Machine-learning estimates, not calculations

crystal	functional	remark	work of separation [J/m²]
P63/mmc Hf2S(0001) on P-3m1 TiSe2(0001)	estimated r2SCAN+rVV10	-	2.59
interface between Fe(110) and NaF(001) (rock salt structure)	estimated r2SCAN+rVV10	this method failed a lab check: a work of adhesion's change between two substrates	0.46
Im-3m Fe(111) on Fm-3m Th(100)	estimated r2SCAN+rVV10	-	4.14
Pbcn W2C(010) on R3m CsGeI3(11-20)	estimated r2SCAN+rVV10	this method failed a lab check: work of separation	1.65
ScPt(110)/Nb(110) junction	estimated r2SCAN+rVV10	-	3.66
cubic ZrO2(110)/SrCaGe(100) junction	estimated r2SCAN+rVV10	-	1.31
PtTe(0001)/Ti5Al2C3(0001) junction	estimated r2SCAN+rVV10	-	2.71
Ga(111)/HfN(100) junction	estimated r2SCAN+rVV10	-	1.79
P42/mnm RuO2(101) on Pnma SnSe(100)	estimated r2SCAN+rVV10	this method failed a lab check: work of separation	0.9
Re(10-11)/CoSi2(111) junction	estimated r2SCAN+rVV10	-	4.69
bcc W(110)/InP(100) junction	estimated r2SCAN+rVV10	this method failed a lab check: work of separation	3.35
WSi2(101)/cubic CuI(110) junction	estimated r2SCAN+rVV10	this method failed a lab check: work of separation	0.95
cubic La(111)/Cu2MgSiS4(010) junction	estimated r2SCAN+rVV10	this method failed a lab check: work of separation	1.41
NbTe2(20-1)/cubic TaN(100) junction	estimated r2SCAN+rVV10	-	1.39
V3B4(110)/Co2B(211) junction	estimated r2SCAN+rVV10	-	4.32
Nb2Se(100)/SnO2(110) junction	estimated r2SCAN+rVV10	this method failed a lab check: work of separation	1.61
CoSn2(100)/Bi(01-12) junction	estimated r2SCAN+rVV10	-	0.88
MnIr(110)/HfTe2(0001) junction	estimated r2SCAN+rVV10	-	1.35
Ta(111)/Ta2N(0001) junction	estimated r2SCAN+rVV10	-	4.76
Pt2Si(112)/InGaSb2(100) [zincblende (110)] junction	estimated r2SCAN+rVV10	this method failed a lab check: work of separation	1.6
Ni2Si(001)/FeP2(001) junction	estimated r2SCAN+rVV10	this method failed a lab check: work of separation	3.64
NiTe2(0001)/BaCu2O2(112) junction	estimated r2SCAN+rVV10	this method failed a lab check: work of separation	0.68
CuAu(001)/RuSi(100) junction	estimated r2SCAN+rVV10	this method failed a lab check: work of separation	3.54
BAsO4(100)/PbF4(001) junction	estimated r2SCAN+rVV10	-	0.17